Machine-learning estimates, not calculations

Compound & Space group & Case & Functional & Binding energy Eb (positive means attraction) for EF = Ev + Eg/2 [eV] \\
\hline
monoclinic hafnia & No. 14 & (Ta_Hf–Ni_i) defect complex & ML-predicted HSE06 & -0.16 \\